Calculated results with some random noise added

[approximate HSE06] baddeleyite-type hafnium(IV) oxide, complex formed by lanthanum at the hafnium position and nitrogen at the oxygen position (La_Hf–N_O) (remark: La_Hf–N_O(+5) may not be converged; La_Hf–N_O(+4) may not be converged; the host may rearrange around La_Hf–N_O(+4)): charge-state transition level (5+/4+) referenced to the VBM = 0.01 eV